Estimated by a model fitted to DFT

estimated r2SCAN+rVV10 predicts that Cmcm Zr3AlN(021) on P-6m2 NbN(10-10) has an ideal work of separation of 3.83 J/m2.